A fitted model's guesses for possibly hypothetical materials (not simulated directly).

formula	symmetry	system	functional	work function [eV]
Pd4SrSi4	I4/m, no. 87	(310)-oriented surface	ML-r2SCAN	4.1
Sc6InSe4	Cmcm	(001) surface	ML-r2SCAN	3.2
Co9NbTa2	R-3m, no. 166	(10-14)-oriented surface	ML-r2SCAN	4.4
AgAuPd2	R-3m, no. 166	(10-17)-oriented surface	ML-r²SCAN+rVV10	5.0
Ni2Pt3Ag	P6/mmm, no. 191	(0001)-oriented surface	ML-r2SCAN	4.8
MnCr3	P4/mmm, no. 123	(101)-oriented surface	ML-r2SCAN	3.9
Ga4Ir2Ru	I4/mmm, no. 139	(103)-oriented surface	ML-r2SCAN	4.6
Co2Mg2Y7	Imm2, no. 44	(100)-oriented surface	ML-r2SCAN	3.0
AlScYGe	P3m1, no. 156	(11-20)-oriented surface	ML-r2SCAN	3.9
Mg3Ti5	P63/mcm, no. 193	(0001)-oriented surface	ML-r2SCAN	3.7
HfCl3	P63/mcm, no. 193	(10-10)-oriented surface	ML-r²SCAN+rVV10	3.9
Zr4PdSi	P4/mcc	(110) surface	ML-r2SCAN	3.4
Ta3C2	P63mc	(10-10) surface	ML-LDA	4.3
MnTc3Au2	P-3m1	(01-12) surface	ML-r2SCAN	4.7
Ni3As2S2	I41/amd, no. 141	(101)-oriented surface	ML-r²SCAN+rVV10	5.1
Al3ZnCa	I-4m2, no. 119	(101)-oriented surface	ML-r2SCAN	3.3
Y2N	P42/mnm, no. 136	(111)-oriented surface	ML-PBEsol	3.2
SnIr	P63/mmc, no. 194	(10-11)-oriented surface	ML-r2SCAN	4.6
Ir7HfN16	Pmmn, no. 59	(021)-oriented surface	ML-r2SCAN	5.0
Ga2Os	C2/m, no. 12	(100)-oriented surface	ML-r2SCAN	4.6
Yb5Si3C	P63/mcm	(10-11) surface	ML-r2SCAN	2.9
Hf12Cs3N16	P321, no. 150	(10-12)-oriented surface	ML-r²SCAN+rVV10	2.3
Cu2Pt5Y2	P4/mmm, no. 123	(001)-oriented surface	ML-PBEsol	4.7
Ru4CoZr5	P4/mmm, no. 123	(105)-oriented surface	ML-r2SCAN	4.2